* amorphous Ge0.6Hf0.4O1.4 on top of Si3Ge: ML-r²SCAN with hybrid band edges (remark: a learned potential made the glass; this method failed a lab check) conduction-band offset ΔEc (Ge0.6Hf0.4O1.4 relative to Si3Ge) 1.26 eV
* Pm-3m CuAu3(110) on R3c Ag3AsS3(11-20): ML-r²SCAN+rVV10 with HSE06 band edges (remark: this method failed a lab check) φBn 1.18 eV
* palladium (111)/B-terminated niobium diboride (0001): ML-r²SCAN+rVV10 (remark: this method failed a lab check) work of separation 4.04 J m⁻²
* NaTa0.75Sb0.25O3/SrHfO3 on KTa0.25Nb0.75O3(001): an ML model of a dielectric-dependent hybrid + SOC (remark: this method failed a lab check) valence band discontinuity ΔEv (positive if higher in NaTa0.75Sb0.25O3) 0.09 eV
* amorphous Si69Te31 oxide: ML-r²SCAN+rVV10 (remark: a learned potential made the glass) energy of formation from the elements -2.37 eV/atom
* tetragonal Cu2NiSnTe4 in #121, diffusion of interstitial Cu, path: the easiest: ML-r²SCAN+rVV10 on a learned potential's paths diffusion energy barrier 0.16 eV
* tetragonal Ca3Mg2S5 in #119, Ca antisite on the Mg site, under the most favorable growth conditions for the defect: ML-r²SCAN+rVV10 with HSE06 band edges (remark: further charges may be stable) formation energy (EF = Eg/2) 0.32 eV
* Y8AsP3S6 in P2/m: ML-r²SCAN estimated electronic band gap 0.25 eV
* monoclinic Li2PuS4Y in #10, diffusion of interstitial S, path: the easiest: ML-HSE06 on a learned potential's paths diffusion energy barrier 0.50 eV
* cubic La3N8Nb3Zr2 in #221, (211) surface: ML-r²SCAN+rVV10 WF 2.87 eV
* a-Si–La–Al–O (15.5 at.% Si, 14 at.% La, 7.4 at.% Al and 63.1 at.% O): ML-r²SCAN (remark: a learned potential made the glass) estimated band gap (tail states included) 4.48 eV
* amorphous Si81Al19 oxynitride with 73% N: ML-r²SCAN+rVV10 (remark: a learned potential made the glass) energy of formation from the elements -1.57 eV/atom
* monoclinic Ag3Br2I3Li2 in #15: ML-HSE estimated electronic band gap 3.28 eV
* tetragonal Hf2O8SiTi in #121: ML-r²SCAN bulk modulus K 230 GPa
* cubic platinum diarsenide (100) deposited on monoclinic zirconium triselenide (101): ML-r²SCAN+rVV10 (remark: this method failed a lab check) work of separation 0.78 J m⁻²
* tetragonal Co9Si2Th in #141, neutral vacant Th site, at the Th-rich extreme: ML-r²SCAN formation energy 4.08 eV
* cubic LaNi4Tb in #216: ML-r²SCAN formation energy from the elements -0.31 eV/atom
* film of cubic germanium (111) on cubic scandium nitride (100): ML-r²SCAN+rVV10 with HSE06 band edges valence band discontinuity ΔEv (positive if higher in Ge) 0.75 eV
* monoclinic Cu2S4SiZn in #7, O substituting for S: ML-HSE (remark: further charges may be stable) E(0/-1) - E_VBM 2.67 eV
* GaAs0.0625P0.8125Sb0.125/GaAsSb (Sb content 25%) grown on GaP(001): ML-HSE06 + SOC (remark: this method failed a lab check) conduction band discontinuity ΔEc (positive if higher in GaAs0.75Sb0.25) -0.13 eV
* monoclinic Ba2O3Zn in #15, S interstitial: an ML model of the study of a defect (r²SCAN, against HSE06's band edges) (remark: further charges may be stable) E_f(defect) at EF = (EV + EC)/2 for the most favorable chemical potentials 3.16 eV
* Ti alloyed with In (T = 900 K): ML-r²SCAN free energy change per solute atom on segregation from the bulk to grain boundaries -0.23 eV
* BaPdSeO6 in P312, (0001) surface: ML-r²SCAN surface energy per unit area 0.89 J m⁻²
* Ta10Sn7 in P-31m, (10-10) surface: an ML model of the study of adsorption in HSE06 (starting from r²SCAN's structures) Ead of H using HSE06 -1.20 eV
* Ni7CuIr16O48 in P31m, (10-10) surface: ML-r²SCAN surface energy per unit area 1.37 J m⁻²
* triclinic Ge3MoO28Rb2Zr9 in #2: ML-r²SCAN formation energy from the elements -3.05 eV/atom
* orthorhombic Ni2O6TiY in #26: ML-r²SCAN+U estimated electronic band gap 0.14 eV
* hexagonal BeSbTi in #194, (10-14) surface: ML-r²SCAN WF 4.25 eV
* β-Al0.5In0.25Ga1.25O3/β-AlIn0.25Ga0.75O3 grown on β-Al0.25Ga1.75O3(010): an ML model of a dielectric-dependent hybrid + SOC (remark: this method failed a lab check) conduction band discontinuity ΔEc (positive if higher in β-AlIn0.25Ga0.75O3) 0.40 eV
* Cmcm FeAl6(001) on Pnma GeSe(100): ML-r²SCAN+rVV10 with HSE06 band edges (remark: this method failed a lab check) φBn 0.59 eV
* amorphous zirconia–largely disordered In3Pt interface: ML-r²SCAN (remark: a learned potential made the glass; this method failed a lab check) eWF 3.99 eV
* calcium (001)/magnesium fluoride (100): ML-r²SCAN+rVV10 (remark: this method failed a lab check) work of separation 0.54 J m⁻²